Estimates, from a fitted model

For each compound: ML-estimated E_g [eV]; ML-estimated total thermal conductivity [W m⁻¹ K⁻¹]; ML-estimated enthalpy of formation [eV/atom]; ML-estimated Debye characteristic temperature [K]
Sm<sub>2</sub>CBr<sub>2</sub>: 0.45, 2.46, -1.5, 208
Rb<sub>2</sub>TiBr<sub>4</sub>I<sub>2</sub>: 1.22, 0.450, -1.6, 124
TeCd<sub>0.05</sub>Zn<sub>0.95</sub>: 2.23, 6.4, -0.59, 221
Ga<sub>0.93</sub>Hg<sub>0.1</sub>Sb<sub>0.9</sub>Te<sub>0.07</sub>: 0.62, 3.81, -0.20, 242
Sn<sub>0.11</sub>Ge<sub>0.89</sub>Se: 1.07, 0.86, -0.29, 212
Mn<sub>0.94</sub>Co<sub>0.06</sub>Se [Fm-3m]: 2.35, 2.46, -0.79, 251
ZnGa<sub>2</sub>TeS<sub>3</sub>: 2.92, 2.91, -0.8, 288
PtS0.2O0.8: 0.97, 14.1, -0.44, 248